According to ML-r²SCAN+rVV10, amorphous As32Ge44Se24 (remark: a learned potential made the glass) has a density of 4.91 g/cm³. According to ML-r2SCAN, non-crystalline cobalt-boron-phosphorus (73 at.% Co, 18 at.% B and 9 at.% P) (remark: a learned potential made the glass) has a density of 8.05 g/cm³. At the ML-r²SCAN+rVV10 level, glassy Mg$_{16.9}$Hf$_{12.9}$Ca$_8$Si$_{6.7}$O$_{38.9}$N$_{16.7}$ (remark: a learned potential made the glass) shows a density of 5.25 g/cm³. According to ML-r²SCAN+rVV10, glassy Si-Y-Hf-O (cation ratio Si:Y:Hf = 54:35:11) (remark: a learned potential made the glass) has a density of 4.19 g/cm³. At the ML-r²SCAN+rVV10 level, glassy hafnium-selenium (7 at.% Hf and 93 at.% Se) (remark: a learned potential made the glass) shows a density of 4.50 g/cm³. According to ML-r2SCAN, amorphous Hf20Fe59P21 (remark: a learned potential made the glass) has a density of 9.17 g/cm³. According to ML-r²SCAN+rVV10, glassy Ge-Ti-Mg-O (cation ratio Ge:Ti:Mg = 51:29:20) (remark: a learned potential made the glass) has a density of 3.98 g/cm³. At the ML-r²SCAN+rVV10 level, glassy Y$_{22.4}$La$_{19}$O$_{51.6}$N$_7$ (remark: a learned potential made the glass) shows a density of 5.58 g/cm³. According to ML-r2SCAN, non-crystalline cobalt-hafnium-iron (69 at.% Co, 24 at.% Hf and 7 at.% Fe) (remark: a learned potential made the glass) has a density of 10.98 g/cm³. According to ML-r²SCAN+rVV10, glassy Al-Na-Si-O (cation ratio Al:Na:Si = 73:21:6) (remark: a learned potential made the glass) has a density of 2.80 g/cm³. According to ML-r²SCAN+rVV10, glassy Hf-La-Si-O (cation ratio Hf:La:Si = 69:23:8) (remark: a learned potential made the glass) has a density of 8.11 g/cm³. According to ML-r²SCAN+rVV10, glassy Si-K-Na-O (cation ratio Si:K:Na = 49:29:22) (remark: a learned potential made the glass) has a density of 2.35 g/cm³. According to ML-r²SCAN+rVV10, glassy tin-antimony (53 at.% Sn and 47 at.% Sb) (remark: a learned potential made the glass) has a density of 6.25 g/cm³. At the ML-r²SCAN+rVV10 level, glassy Si$_{31.3}$Zr$_{3.1}$O$_{59}$N$_{6.6}$ (remark: a learned potential made the glass) shows a density of 2.54 g/cm³. At the ML-r²SCAN+rVV10 level, glassy germanium-tellurium-selenium (55 at.% Ge, 4 at.% Te and 41 at.% Se) (remark: a learned potential made the glass) shows a density of 4.90 g/cm³. According to ML-r²SCAN+rVV10, glassy gallium-arsenic-antimony-sulfur (47 at.% Ga, 15 at.% As, 6 at.% Sb and 32 at.% S) (remark: a learned potential made the glass) has a density of 4.45 g/cm³. At the ML-r²SCAN+rVV10 level, glassy zinc-germanium-tellurium (16 at.% Zn, 25 at.% Ge and 59 at.% Te) (remark: a learned potential made the glass) shows a density of 5.40 g/cm³. According to ML-r²SCAN+rVV10, glassy Ta-Hf-Zr-O (cation ratio Ta:Hf:Zr = 46:30:24) (remark: a learned potential made the glass) has a density of 7.76 g/cm³. According to ML-r²SCAN+rVV10, glassy Hf/In-doped SnO$_2$ (14 cation % Hf and 9 cation % In) (remark: a learned potential made the glass) has a density of 7.00 g/cm³. At the ML-r²SCAN+rVV10 level, amorphous Si53Ba47 oxide (remark: a learned potential made the glass) shows a density of 4.17 g/cm³. At the ML-r²SCAN+rVV10 level, amorphous Ga82Sb18 oxide (remark: a learned potential made the glass) shows a density of 5.51 g/cm³. According to ML-r²SCAN+rVV10, glassy Bi-Zr-Al-O (cation ratio Bi:Zr:Al = 74:22:4) (remark: a learned potential made the glass) has a density of 7.64 g/cm³. According to ML-r²SCAN+rVV10, glassy Sn-Zn-Ge-O (cation ratio Sn:Zn:Ge = 70:21:9) (remark: a learned potential made the glass) has a density of 6.26 g/cm³. According to ML-r²SCAN+rVV10, glassy silver-gallium-antimony-selenium (21 at.% Ag, 5 at.% Ga, 41 at.% Sb and 33 at.% Se) (remark: a learned potential made the glass) has a density of 6.33 g/cm³.